# Neural-network predictions for real and hypothetical materials (not first-principles results)

ML-r²SCAN+rVV10 run on RbOsO4(010) surface (Pbcn, No. 60) finished: IP = 4.6 eV